a-W₅₃Zr₄₇ (at.%); ML-r2SCAN meta-GGA (remark: a learned potential made the glass); density 12.10 g/cm³
glassy Ta₂O₅–CaO (37.9 mol% Ta₂O₅, 62.1 mol% CaO); ML-r2SCAN+rVV10 (remark: a learned potential made the glass); density 6.18 g/cm³